Machine-learning estimates for materials that may not exist

ML-DFT-r2SCAN predicts that the (10-12) surface of BaZn (P63/mmc) has a surface energy of 0.42 J/m2. ML-r2SCAN+rVV10 predicts that a BaNbO3(111)/Sr3BiN(110) junction (remark: this method failed a lab check) has a work of separation of 1.55 J/m².